Tl5TeSeCl (I4/mcm) by ML-r2SCAN+rVV10 → hole effective mass mp* 0.26 m0
CeSnCl₆ (C2/m, No. 12) by ML-r2SCAN+rVV10 → hole effective mass mp* 1.1 m0